Machine-learning estimates, not calculations

crystal, symmetry, system, theory, result
silicon, -, S_{Si}-Na_{i} associate, ML-predicted HSE06 hybrid DFT, binding energy (positive if they attract) (S_Si(+1) + Na_i(+1) → S_Si–Na_i(+2)) -0.14 eV
monoclinic HfO2, P21/c, Sr on Hf's site next to Te on O's site, ML-HSE06 hybrid DFT, binding energy (positive if they attract) (Fermi level at mid-gap) 0.74 eV
4H-SiC, P63mc, F on C's site next to interstitial Ni, ML-estimated HSE06 hybrid DFT, binding energy (positive if they attract) (between neutral defects) 1.81 eV
gallium nitride, -, Cl_{N}-In_{Ga} associate, ML-predicted HSE06 hybrid DFT, binding energy (positive if they attract) (between neutral defects) 0.25 eV